{"compound": "TaFeSb", "space_group": "F-43m", "system": "at 300 K", "method": "ML-r2SCAN+rVV10", "tunnelling percent of conductivity": 0.2}
{"compound": "NiCu₅Al₂", "space_group": "No. 47", "method": "ML-r2SCAN", "interband ε2 (1.5 eV)": 9.8}
{"compound": "La₂Sc₃Ni₅As₅", "space_group": "No. 160", "method": "ML-r2SCAN", "reflectance (450 nm) [%]": 42.2}
{"compound": "Ba₂NdFeO₆", "space_group": "No. 12", "system": "(111̄) slab, from the bulk band edges", "method": "ML-HSE06", "remark": "4f levels left out", "electron affinity [eV]": 3.13}